Within ML-r2SCAN+U, Sr4EuMn5O15 (space group C2/m, no. 12) is found to have a stiffness matrix element C12 of 107 GPa.